Within ML-r²SCAN with HSE06 band edges, the zinc oxide (10-10)/tantalum digermanide interface (remark: this method failed a lab check) is found to have a Schottky barrier Φn of -0.12 eV.
Within ML-r²SCAN with HSE06 band edges, Ag3In on AlGaN2(0001) (remark: this method failed a lab check) is found to have a Schottky barrier Φn of 1.57 eV.
the silicon (110)/ZrMo2 interface, with Ba segregated at the interface was studied in ML-r²SCAN with HSE06 band edges (remark: this method failed a lab check), where its Schottky barrier Φn equals 0.35 eV.
Within ML-r²SCAN with HSE06 band edges, MgIr2 on SiGe(110) (remark: this method failed a lab check) is found to have a Schottky barrier Φn of 0.74 eV.
MoIr3 on AlGaN2(10-10) was studied in ML-r²SCAN with HSE06 band edges (remark: this method failed a lab check), where its Schottky barrier Φn equals 2.13 eV.
the 6H-SiC (000-1)/molybdenum phosphide interface was studied in ML-r²SCAN with HSE06 band edges (remark: this method failed a lab check), where its Schottky barrier Φn equals 0.72 eV.
the gallium nitride (000-1)/Nb3Au interface was studied in ML-r²SCAN with HSE06 band edges (remark: this method failed a lab check), where its Schottky barrier Φn equals 0.91 eV.
Within ML-r²SCAN with HSE06 band edges, the silicon (001)/NbRh interface, with Mg segregated at the interface (remark: this method failed a lab check) is found to have a Schottky barrier Φn of 0.50 eV.